Machine-learning estimates for materials that may not exist.

Compound; Space group; Theory; E_f [eV/atom]
orthorhombic Mg2Ni3Cu5; Cmc21, #36; ML-r²SCAN; -0.02
orthorhombic Rh6PdPt5; Immm, #71; ML-r²SCAN; 0.00
orthorhombic Sc2ZrO5; Pnma, #62; ML-r²SCAN+rVV10; -3.73
cubic MgPdLiIn; F-43m, #216; ML-r²SCAN; -0.55
CaSmZnVO6; P21; ML-r²SCAN; -2.90
Na2Zn2O3; P1; ML-r²SCAN; -1.58
orthorhombic Ba2ZnAlN3; Pmc21, #26; ML-r²SCAN; -0.78
CsNiCuP2; I-4m2; ML-r²SCAN; -0.40